Surrogate-model predictions

| formula | symmetry | system | functional | remark | result |
|---|---|---|---|---|---|
| HfO2 | P21/c | In migration by the vacancy mechanism, monoclinic, on Hf's site, paired with a vacancy of Hf, charge -5 | ML-estimated HSE06 | - | migration barrier 2.37 eV |
| Si-I | - | substitutional sulfur dopant complexed with a substitutional palladium dopant | ML-HSE06 | - | binding energy (positive if they attract) (Fermi level at mid-gap) 1.54 eV |
| InGaZnO4 | P2/m | interstitial iron atom complexed with a boron-for-gallium substitution, ordered alloy | ML-predicted HSE06 | - | binding energy (positive if they attract) (Fermi level at mid-gap) 1.04 eV |
| zincite (ZnO) | - | interstitial beryllium atom complexed with an yttrium-for-zinc substitution | surrogate HSE06 | shallow levels aren't counted | transition level above valence band (+3/+1) 2.25 eV |
| α-quartz SiO2 | P3_221 | interstitial lithium atom complexed with a lutetium-for-silicon substitution | ML-predicted HSE06 | shallow levels aren't counted | transition level above valence band (0/-2) 7.43 eV |
| bixbyite In2O3 | - | interstitial chromium atom complexed with a phosphorus-for-indium substitution | ML-estimated HSE06 | - | binding energy (positive if they attract) (between neutral defects) 1.59 eV |
| alpha-Al2O3 | R-3c | O on Al's site next to interstitial Cr | ML-HSE06 | - | binding energy (positive if they attract) (O_Al(+1) + Cr_i(+3) → O_Al–Cr_i(+4)) 0.01 eV |
| 3C-SiC | F-43m | Cl on C's site next to interstitial H | ML-predicted HSE06 | - | binding energy (positive if they attract) (Fermi level at the conduction band's bottom) 1.48 eV |
| wurtzite GaN | P63mc | K on Ga's site next to Si on N's site | surrogate HSE06 | - | binding energy (positive if they attract) (K_Ga(-2) + Si_N(0) → K_Ga–Si_N(-2)) 0.63 eV |
| ordered Hf0.5Zr0.5O2 | Pc | titanium-for-hafnium substitution complexed with a bromine-for-oxygen substitution, ordered alloy | ML-predicted HSE06 | shallow levels aren't counted | transition level above valence band (+4/+3) 0.32 eV |
| cubic diamond (C) | - | interstitial potassium atom complexed with a substitutional arsenic dopant | estimated HSE06 | shallow levels aren't counted | transition level below conduction band (0/-1) 0.22 eV |
| baddeleyite (ZrO2) | - | interstitial hydrogen atom complexed with an interstitial chromium atom | estimated HSE06 | shallow levels aren't counted | transition level below conduction band (-1/-2) 0.04 eV |
| rutile SnO2 | - | selenium-for-oxygen substitution complexed with a germanium-for-tin substitution | estimated HSE06 | - | binding energy (positive if they attract) (between neutral defects) 0.31 eV |
| cubic Y2O3 | - | nitrogen-for-oxygen substitution complexed with a carbon-for-oxygen substitution | ML-estimated HSE06 | - | binding energy (positive if they attract) (C_O(+6) + N_O(-1) → C_O–N_O(+5)) 3.73 eV |
| cubic GaAs | - | interstitial lithium atom complexed with an interstitial chlorine atom | ML-predicted HSE06 | - | binding energy (positive if they attract) (Cl_i(-1) + Li_i(+1) → Cl_i–Li_i(0)) 0.64 eV |
| AlN | P63mc | Lu migration by the interstitial mechanism, wurtzite, charge +3 | ML-predicted r2SCAN | - | migration barrier 1.53 eV |
| β-Ga2O3 | C2/m | Fe on Ga's site next to Ni on Ga's site | estimated HSE06 | shallow levels aren't counted | transition level above valence band (+1/0) 1.02 eV |
| zinc-blende SiGe | F-43m | N on Si's site next to interstitial Mn, an ordered alloy | surrogate HSE06 | - | binding energy (positive if they attract) (between neutral defects) 1.81 eV |
| molybdenite (MoS2) | P6_3/mmc | nitrogen-for-sulfur substitution complexed with a silver-for-molybdenum substitution | ML-HSE06 | shallow levels aren't counted | transition level above valence band (+1/0) 0 eV |
| rutile GeO2 | P42/mnm | Ca on Ge's site next to interstitial Cu | ML-estimated HSE06 | - | binding energy (positive if they attract) (Ca_Ge(-1) + Cu_i(+2) → Ca_Ge–Cu_i(+1)) 1.87 eV |
| zinc blende InP | - | iodine hopping between interstitial positions, charge state +1 | ML-r2SCAN | - | migration barrier 1.07 eV |